Learned estimates of DFT results (not first-principles results).

ML-r2SCAN+rVV10 run on SbSn5Te4 [I4/m, no. 87] finished: ρλ along the worst axis = 27.1 ×10⁻¹⁶ Ω m²
ML-DFT (r2SCAN) run on Ba-La-Ni-Bi compound BaLaNi4Bi4 [P4/nmm, no. 129] finished: ρλ along the worst axis = 36.6 ×10⁻¹⁶ Ω m²